- Y7OsSi8O28 (space group P1): ML-HSE06 predicted VBM–CBM gap 2.62 eV
- VAuGa (space group C2/m): ML-r2SCAN ħω_p 3.49 eV